Predictions of a model fitted to DFT for real and hypothetical materials:

formula & functional & unrelaxed work of separation [J/m²] \\
\hline
1L-Sb$_2$Te$_3$ supported on As (0001) & ML-r2SCAN+rVV10 & 0.29 \\